Surrogate-model predictions

{"compound": "monoclinic hafnium(IV) oxide", "system": "Be–N defect pair (Be_i–N_O)", "method": "ML-predicted HSE06", "binding energy (positive means attraction) for (N_O–Be_i)^{-} formed from N_O^{-} + Be_i^{0} [eV]": 0.27}
{"compound": "β-gallium sesquioxide", "system": "Y–Al defect pair (Y_Ga–Al_Ga)", "method": "ML-predicted HSE06", "binding energy (positive means attraction) for Fermi level at the host's own trapped hole's level [eV]": 0.04}
{"compound": "monoclinic ZrO2", "space_group": "P21/c", "system": "Na on Zr's site next to W on Zr's site", "method": "ML-estimated HSE06", "binding energy (positive means attraction) for (Na_Zr–W_Zr)^{3-} formed from Na_Zr^{3-} + W_Zr^{0} [eV]": 0.17}
{"compound": "elemental silicon-I", "system": "F–Pd defect pair (F_i–Pd_Si)", "method": "ML-estimated HSE06", "binding energy (positive means attraction) for p-type limit, E_F = E_v [eV]": 0.4}
{"compound": "rutile tin(IV) oxide", "space_group": "P42/mnm, No. 136", "system": "Cd–B defect pair (Cd_Sn–B_Sn)", "method": "ML-HSE06", "binding energy (positive means attraction) for (B_Sn–Cd_Sn)^{-} formed from B_Sn^{-} + Cd_Sn^{0} [eV]": 1.19}
{"compound": "α-quartz SiO2", "space_group": "P3221", "system": "Fe on Si's site next to Li on Si's site", "method": "ML-predicted HSE06", "binding energy (positive means attraction) for neutral defects [eV]": 1.98}
{"compound": "sapphire (aluminum(III) oxide)", "system": "P–In defect pair (P_Al–In_Al)", "method": "ML-HSE06", "binding energy (positive means attraction) for neutral defects [eV]": 0.31}
{"compound": "wurtzite gallium mononitride", "system": "Na–W defect pair (Na_i–W_Ga)", "method": "surrogate HSE06", "binding energy (positive means attraction) for (W_Ga–Na_i)^{0} formed from W_Ga^{0} + Na_i^{+} + e⁻ [eV]": 0.48}